Estimates, from a fitted model

ML-estimated highest optical mode frequency [cm⁻¹]:
NbSi2O6 is 1092
Fe2MoO6 is 849
Hf0.5Zr0.5NCl is 642
BiGaTe3 (R-3m) is 201
Ta3Cl8 is 420
TiTl2Cl6 is 370
BaPbGe3O9 is 885
RuKNS is 950
CoBa3S2 is 250
CaPd6 is 260
InAgSb2S6 is 340
La2Rb3H9 is 1247
SrRe0.97Mn0.03H9 is 2100
FBr is 485
Ca1.98Sr0.02MnO4 is 663
VB6 is 1108